# A fitted model's guesses for real and hypothetical materials (not simulated directly)

a-Pb₀.₆₄Ta₀.₃₆O₁.₅₄; ML-r²SCAN with HSE06's shift (remark: a learned potential made the glass; this method failed a lab check); estimated Tauc-plot optical bandgap: 3.47 eV